formula & space group & theory & effective mass of a hole (m*_h) [m₀] \\
\hline
ScP3O9 & Cc & ML-r2SCAN meta-GGA & 8.3 \\
Ag2SbBr3F2 & C2/c & ML-r²SCAN+rVV10 & 1.76 \\
Al2GaCo6Bi3Se18 & P21/m & ML-r2SCAN meta-GGA & 1.98 \\
Rb2LiBiCl6 & Pm & ML-r²SCAN+rVV10 & 2.35 \\
FeH₁₁C₁₂ClO & P-1, No. 2 & ML-r²SCAN+rVV10 & 32.1 \\
ordered Mo₀.₅W₀.₅SO & P-3m1, No. 164 & ML-r²SCAN+rVV10 & 0.94 \\
SrCl₂ & R-3m, No. 166 & ML-r²SCAN+rVV10 & 1.96 \\
RbPbCl3 & Cmc21 & ML-r²SCAN+rVV10 & 0.52 \\